Rough figures, taken from calculations and perturbed at random.

Approximate HSE06 puts the binding energy (positive if they attract) (Fermi level at the valence band's top) for a rhenium–vacancy defect pair (Re<sub>W</sub>–V<sub>W</sub>) in tungstenite (tungsten disulfide) (#194) (remark: the donor level of Re_W is probably too deep) at about -0.1 eV.
This section concerns a magnesium–tantalum defect pair (Mg<sub>Zr</sub>–Ta<sub>Zr</sub>) in baddeleyite (zirconia) (remark: the host may rearrange around Mg_Zr–Ta_Zr(+1)), whose binding energy (positive if they attract) (Mg_Zr(0) + Ta_Zr(+1) → Mg_Zr–Ta_Zr(+1)) in approximate PBE0 is 0.22 eV.
For a system consisting of As on Si's site next to interstitial O in alpha-quartz SiO2 (P3221) (remark: the host may rearrange around As_Si–O_i(-3); As_Si–O_i(-3) may not be converged), the approximate HSE06 binding energy (positive if they attract) (As_Si(-1) + O_i(-2) → As_Si–O_i(-3)) is -1.14 eV.
Our approximate r²SCAN estimate of the binding energy (positive if they attract) (C_O(0) + C_O(+1) → C_O–C_O(+1)) for a carbon–carbon defect pair (C<sub>O</sub>–C<sub>O</sub>) in beta-gallium oxide (#12) is about 3.14 eV.
The predicted binding energy (positive if they attract) (S_O(0) + N_i(-3) → S_O–N_i(-3)) for a sulfur–nitrogen defect pair (S<sub>O</sub>–N<sub>i</sub>) in monoclinic hafnium oxide (remark: S_O–N_i(-3) may not be converged; S_O–N_i can rearrange into a lower defect; N_i(-3) can rearrange into a lower defect; the host may rearrange around N_i(-3); N_i can rearrange into a lower defect; a level of S_O–N_i may be missing), using approximate r²SCAN, is about 0.78 eV.
The table lists the approximate HSE06 binding energy (positive if they attract) (Ga_Al(0) + Hf_Al(-1) → Ga_Al–Hf_Al(-1)) for Ga on Al's site next to Hf on Al's site in alpha-Al2O3 (R-3c) as 1.7 eV.
Turning to Si on Ga's site next to Si on Ga's site in zinc-blende GaP (F-43m), the approximate HSE06 binding energy (positive if they attract) (Si_Ga(+1) + Si_Ga(+1) + e⁻ → Si_Ga–Si_Ga(+1)) amounts to -0.52 eV.
Method: approximate HSE06; property: binding energy (positive if they attract) (Fermi level at mid-gap); structure: Mg on Ga's site next to a vacancy of Ga in zinc-blende GaAs (F-43m) (remark: Mg_Ga–v_Ga can rearrange into a lower defect; v_Ga can rearrange into a lower defect); value: -0.4 eV.
The approximate r²SCAN value of the binding energy (positive if they attract) (Ga_Zr(-1) + N_O(+3) → Ga_Zr–N_O(+2)) for a gallium–nitrogen defect pair (Ga<sub>Zr</sub>–N<sub>O</sub>) in monoclinic zirconia (#14) (remark: the host may rearrange around N_O(+3)) is about 2.41 eV.
As for a tantalum–nitrogen defect pair (Ta<sub>Hf</sub>–N<sub>i</sub>) in baddeleyite-type hafnium oxide (remark: Ta_Hf–N_i can rearrange into a lower defect; N_i(-3) can rearrange into a lower defect; the host may rearrange around N_i(-3); N_i can rearrange into a lower defect), the binding energy (positive if they attract) (Ta_Hf(0) + N_i(-3) → Ta_Hf–N_i(-3)) with approximate r²SCAN comes out at 0.42 eV.
With the approximate PBE0 functional, the binding energy (positive if they attract) (Zr_Al(0) + Zr_Al(0) → Zr_Al–Zr_Al(0)) for a zirconium–zirconium defect pair (Zr<sub>Al</sub>–Zr<sub>Al</sub>) in alpha-alumina (#167) works out to about 1.9 eV.
Here the binding energy (positive if they attract) (Cl_C(+1) + Si_C(0) → Cl_C–Si_C(+1)) for a chlorine–silicon defect pair (Cl<sub>C</sub>–Si<sub>C</sub>) in 4H-silicon carbide is given by approximate HSE06 as about 0.18 eV.
Using approximate HSE06, we find that the binding energy (positive if they attract) (Fermi level at the host's own trapped hole's level) for Hf on In's site next to a vacancy of O in bixbyite In2O3 (Ia-3) is -0.97 eV.
For an indium–phosphorus divacancy (V<sub>In</sub>–V<sub>P</sub>) in zinc-blende indium phosphide (remark: v_In can rearrange into a lower defect), we find the approximate HSE06 binding energy (positive if they attract) (Fermi level at the conduction band's bottom) to be about 1.80 eV.
The entry for a lanthanum–hydrogen defect pair (La<sub>Hf</sub>–H<sub>i</sub>) in baddeleyite-type hafnium oxide records the approximate HSE06 binding energy (positive if they attract) (La_Hf(0) + H_i(+1) → La_Hf–H_i(+1)) as about 0.6 eV.
Property: binding energy (positive if they attract) (C_N(-1) + Ga_Al(0) → C_N–Ga_Al(-1)); system: a carbon–gallium defect pair (C<sub>N</sub>–Ga<sub>Al</sub>) in wurtzite aluminum nitride (#186); approximate r²SCAN value: about 0.30 eV.
In the approximate r²SCAN description of a lanthanum–hydrogen defect pair (La<sub>Hf</sub>–H<sub>i</sub>) in zircon-type hafnium silicate, the binding energy (positive if they attract) (La_Hf(-1) + H_i(-1) → La_Hf–H_i(-2)) is 0.03 eV.
The approximate HSE06 result for the binding energy (positive if they attract) (Fermi level at the valence band's top) of a vacancy of Ga next to interstitial H in wurtzite GaN (P63mc) is about 2.30 eV.
